Li4WO5 (P-1), v_W defect by ML-HSE (remark: further charges may be stable) => (0/-) acceptor level above the valence band 2.35 eV
C7H8IN (P2_12_12_1), N_i defect by ML-HSE (remark: further charges may be stable) => (0/-) acceptor level above the valence band 2.18 eV
Mg2SiSe4 (Pnma), Se_Si defect by ML-r2SCAN+rVV10 with HSE06 band edges (remark: further charges may be stable) => (0/-) acceptor level above the valence band 1.80 eV
MgCd4S5 (R3m), Li_Cd defect by ML-r2SCAN+rVV10 with HSE06 band edges (remark: further charges may be stable) => (0/-) acceptor level above the valence band 0.38 eV